{"compound": "rhombohedral RbNdSe₂(0001)/tetragonal Bi₂O₂Se(103) interface", "method": "ML-r2SCAN+rVV10", "remark": "this method failed a lab check", "work of separation [J/m2]": 0.33}
{"compound": "tetragonal Ag₂BaGeS₄(001)/zinc-blende BN(110) interface", "method": "ML-r2SCAN+rVV10", "remark": "this method failed a lab check", "work of separation [J/m2]": 0.43}